Estimated by a model fitted to DFT

Compound; Method; Remark; Work of separation [J m-2]
VFeSb (110)/Sr3GeO (001) interface; ML-r2SCAN+rVV10; -; 1.26
I4/mmm Na4OI2(001) on P21/m TiS3(001); ML-r2SCAN+rVV10; -; 0.26
Pnma TiSi(001) on R3c LiNbO3(11-20); ML-r2SCAN+rVV10; this method failed a lab check: work of separation; 1.4
IrO2 (110)/Li2AgSb (100) interface; ML-r2SCAN+rVV10; this method failed a lab check: work of separation; 2.33